Machine-learning estimates for possibly hypothetical materials:

Formula	Space group	Functional	Young's modulus (Y) [GPa]
monoclinic TaMo2O8	Cm	ML-r²SCAN+U	68
rhombohedral LiHF2	R-3m	ML-DFT (r2SCAN)	52
Ba5TeSe4	C2/m	ML-r²SCAN+rVV10	56
orthorhombic K2ScHfO3N	Pmm2	ML-r²SCAN+rVV10	176
rhombohedral Sr2HfAl	R3m	ML-DFT (r2SCAN)	35.6
triclinic RbAgLi6Si8Se20	P-1	ML-r²SCAN+rVV10	28.0
monoclinic Mg2Sn2As3P	C2	ML-DFT (r2SCAN)	68
Dy8Ga2FeAg3Ir	P63mc	ML-DFT (r2SCAN)	73